Neural-network predictions for materials that may not exist (not calculations):

ML-HSE06 run on triclinic K2Zr6Ag9N2F52 in P-1 finished: estimated energy gap = 1.33 eV
ML-r2SCAN+rVV10 run on graphite/monolayer InSe contact finished: unrelaxed work of separation W_sep = 0.26 J/m²
ML-HSE06 + spin-orbit coupling run on interface of SiGe (Ge content 90.625%) with SiSn (Sn content 6.25%), (001) orientation, at the in-plane lattice constant of Si0.25Ge0.75 (remark: this method failed a lab check) finished: VBO (Si0.09375Ge0.90625 − Si0.9375Sn0.0625) = 0.49 eV
ML-r2SCAN+rVV10 run on amorphous tantalum zirconium silicon gallium oxide (Ta0.39Zr0.31Si0.16Ga0.14O2.125) (remark: a learned potential made the glass) finished: elastic modulus (E) = 96 GPa
ML-r2SCAN+rVV10 run on two-layer Na2Pt(SeH)6 (remark: this method failed a lab check) finished: W_sep = 0.299 J/m²
ML-r2SCAN run on monoclinic yttrium indium oxide (Y6In2O) in P2_1/c finished: ωp = 1.28 eV
ML-HSEsol run on monoclinic magnesium gallium sulfide (MgGa2S4) in P2_1 (remark: without LO-TO splitting) finished: highest phonon wavenumber at q = 0 (without LO–TO splitting) = 407 cm⁻¹
ML-r2SCAN+rVV10 run on trigonal intermetallic SmMg3Nb2Ag2 in P3m1 finished: ωp = 3.11 eV
ML-r2SCAN run on Zr16PbC8BiS6 in Amm2 finished: compression modulus = 156 GPa
ML-r2SCAN run on Ga in Ag at 400 K finished: free energy change per solute atom on segregation from the bulk to grain boundaries = -0.18 eV
ML-r2SCAN run on cubic magnesium scandium oxide (MgSc2O4) in Fd-3m finished: electronic contribution to the dielectric constant = 3.72
ML-r2SCAN run on trigonal Mg4InAs5O18 in P-3 finished: electronic contribution to the dielectric constant = 3.05
ML-r2SCAN+rVV10 with HSE06 band edges run on Te(10-10)/CuBS2(110) interface finished: VBO (Te − CuBS2) = 1.25 eV
ML-r2SCAN run on MoTi on a SiO2 substrate (remark: a learned potential made the glass; this method failed a lab check) finished: effective work function = 3.88 eV
ML-HSE06 + spin-orbit coupling run on interface of Zn0.875Mg0.125Se0.625Te0.375 with AlAsSb (Sb content 50%), (001) orientation, at the in-plane lattice constant of In0.6875Ga0.3125As (remark: this method failed a lab check) finished: VBO (Zn0.875Mg0.125Se0.625Te0.375 − AlAs0.5Sb0.5) = -0.55 eV
ML-r2SCAN run on tetragonal GdCuTe4Ir in P4/n finished: enthalpy of formation = -0.62 eV/atom